Calculated results with some random noise added

crystal & symmetry & case & theory & remark & result \\
\hline
alpha-Al2O3 & R-3c & vacant O site beside an O vacancy & approximate HSE06 & - & +2/+1 level relative to the VBM 3.53 eV \\
4H-SiC & - & one C atom in an interstitial position paired with one P atom in place of a host Si atom at nearest-neighbour distance & approximate HSE06 & - & transition level for +3/+2 relative to the VBM -0.31 eV \\
wurtzite AlN & - & Ca atom occupying an Al site paired with a N vacancy & approximate HSE06 & - & transition level above valence band (-1/-2) 5.27 eV \\
bulk hexagonal BN & - & N on the B sublattice and N at a site normally held by B on neighbouring sites & approximate HSE06 & - & (+1/0) level measured from the valence band maximum 2.15 eV \\
wurtzite GaN & P63mc & Cd_Ga-V_Ga pair & approximate HSE06 & Cd_Ga–v_Ga(+1) can rearrange into a lower defect; the host may rearrange around Cd_Ga–v_Ga(+1); Cd_Ga–v_Ga(0) can rearrange into a lower defect; the host may rearrange around Cd_Ga–v_Ga(0); Cd_Ga–v_Ga can rearrange into a lower defect & ε(+1/0) − E_V 0.99 eV \\
alpha-quartz SiO2 & P3221 & Al-on-Si substitution paired with C substituting for Si at nearest-neighbour distance & approximate HSE06 & - & +1/0 level relative to the VBM 0.69 eV \\
m-HfO2 & - & In_Hf substitutional defect and the Sc-on-Hf substitution on neighbouring sites & approximate HSE06 & - & 0/-1 ionization level above the VBM 0.35 eV \\
monoclinic ZrO2 & - & C on O's site next to Mg on Zr's site & approximate HSE06 & - & (+4/+2) level measured from the valence band maximum 2.11 eV \\
Hf0.5Zr0.5O2 in hafnia's polar orthorhombic form, with Hf and Zr in alternate (001) planes & - & Mg in place of one Hf atom & approximate HSE06 & - & thermodynamic charge transition level (-1/-2) from the valence band 0.93 eV \\
hexagonal La2O3 & - & nearest-neighbour configuration of F at a site normally held by O and the Zr_La substitutional defect & approximate HSE06 & - & transition level above valence band (+2/+1) 4.62 eV \\
β-Si3N4 & - & substitutional C on the Si site in the first coordination shell of Mg on the Si sublattice & approximate HSE06 & - & transition level above valence band (-1/-2) 2.09 eV \\
quartz-type GeO2 & - & Y in place of one Ge atom beside a P atom occupying a Ge site & approximate HSE06 & the host may rearrange around P_Ge–Y_Ge(-2); at or just beyond a band edge in HSE06 & thermodynamic charge transition level (0/-2) from the valence band 5.54 eV \\